Estimates for ideal, clean interfaces

| Formula | Theory | Remark | Separation work [J/m^2] |
|---|---|---|---|
| cubic NbC(100)/monoclinic Co2Al9(101) interface | ML-predicted r2SCAN+rVV10 | - | 2.24 |
| tetragonal Ir3Si(110)/cubic ZnSe(110) interface | ML-predicted r2SCAN+rVV10 | this method failed a lab check: work of separation | 2.19 |
| hexagonal NiSb(10-10)/tetragonal Nb5Si3(100) interface | ML-predicted r2SCAN+rVV10 | - | 2.65 |
| cubic SrTl(100)/zinc-blende AlSb(100) interface | ML-predicted r2SCAN+rVV10 | this method failed a lab check: work of separation | 1.73 |
| hexagonal Zr(10-10)/orthorhombic AuSn4(010) interface | ML-predicted r2SCAN+rVV10 | - | 2.75 |
| fcc Ag(100)/skutterudite IrAs3(100) interface | ML-predicted r2SCAN+rVV10 | this method failed a lab check: work of separation | 1.44 |
| rutile IrO2(110)/orthorhombic BaPd(111) interface | ML-predicted r2SCAN+rVV10 | - | 2.6 |
| rhombohedral Sb(0001)/B2 PrMg(110) interface | ML-predicted r2SCAN+rVV10 | - | 1.24 |
| Cmce Ga(001) on Pm-3m TiRe(100) | ML-predicted r2SCAN+rVV10 | - | 4.33 |
| P-4m2 CdZnTe2(100) [zincblende (110)] on Pnma YF3(010) | ML-predicted r2SCAN+rVV10 | - | 0.3 |
| β-Ta2N(0001)/cubic CoSi(111) interface | ML-predicted r2SCAN+rVV10 | - | 5.34 |
| tetragonal PbF4(001)/orthorhombic Zn2SnO4(001) [spinel (100)] interface | ML-predicted r2SCAN+rVV10 | - | 0.96 |
| orthorhombic CaSO4(100)/monoclinic Ga2Se3(010) interface | ML-predicted r2SCAN+rVV10 | - | 0.32 |
| orthorhombic Ta5B6(111)/hexagonal Dy(10-10) interface | ML-predicted r2SCAN+rVV10 | - | 3.55 |
| Fm-3m NdTe(100) on Pa-3 PdSb2(100) | ML-predicted r2SCAN+rVV10 | - | 1.28 |
| tetragonal Ti5Si4(001)/ε-Cu15Si4(100) interface | ML-predicted r2SCAN+rVV10 | - | 3.66 |